Output of a DFT surrogate for possibly hypothetical materials (not calculations):

When orthorhombic Mn₃Sb₂O₄Br₄ (Cmce, No. 64) is calculated with ML-r²SCAN+U+rVV10 and HSE06, the static dielectric constant is 10.9. We ran ML-HSE06 on the (100) surface plane of monoclinic AgCrSi₂O₆ (C2/c, No. 15) (from the bulk band edges) and found that its ionization energy is 6.20 eV. When the (100) surface plane of triclinic La₆PdW₂O₁₃Cl₅ (P1̄, No. 2) is calculated with ML-r²SCAN+rVV10, the ionization energy is 4.94 eV. When the (100) surface plane of orthorhombic dinickel germanide (Pnma, No. 62) is calculated with ML-RPBE, the adsorption energy of CO by RPBE is -1.42 eV. When the (100) surface plane of tetragonal TlY₂O₂ (I4/mmm, No. 139) is calculated with ML-r²SCAN, the surface energy is 0.93 J/m². When a film of Mo(110) on scheelite-type SrMoO₄(001) is calculated with ML-r²SCAN+rVV10 (remark: this method failed a lab check), the work of separation is 1.56 J/m². We ran ML-r²SCAN on the a-SiO₂/a-HfO₂ heterostructure with a ternary oxide interlayer of 75 cation% Ta and 25 cation% Rb (remark: a learned potential made the glass; this method failed a lab check; the HfO2 is largely crystalline) and found that its threshold shift is -0.809 V. We ran ML-r²SCAN on amorphous HfO₂ with a crystalline Ta₃ZrN₄ overlayer (remark: a learned potential made the glass) and found that its unrelaxed work of separation is 1.16 J/m². We ran ML-r²SCAN on orthorhombic Ru₂SeS₃ (I2₁2₁2₁, No. 24) and found that its static dielectric constant is 18.7. When a substitutional vanadium impurity at the niobium site in monoclinic Mg₂NbN₃ (C2/c, No. 15) (optimal growth conditions for forming the defect) is calculated with ML-r²SCAN with HSE06 band edges (remark: further charges may be stable), the formation energy with Fermi level in mid gap is 0.55 eV. When amorphous Si96Ta4 oxide is calculated with an ML model of a learned potential, the density is 2.39 g/cm³. We ran ML-r²SCAN on the (112̄1) surface plane of trigonal Ga₂C (P3̄1m, No. 162) and found that its adsorption energy of H by r2SCAN is -0.63 eV. When a film of Ir(111) on sinoite-type Si₂N₂O(110) is calculated with ML-r²SCAN+rVV10 with HSE06 band edges, the electron barrier is 4.56 eV. When the V_Ba[0] defect in trigonal K₂Na₄RaBa₂O₆ (P3̄m1, No. 164) (Ba-rich chemical potentials) is calculated with ML-r²SCAN, the formation energy is 6.58 eV. When the (010) surface plane of orthorhombic Mn₃GaGe₂ (Cmmm, No. 65) is calculated with ML-RPBE, the adsorption energy of S by RPBE is -1.12 eV. We ran ML-r²SCAN on Cl in Al at 450 K and found that its free energy of segregation to grain boundaries is -1.41 eV.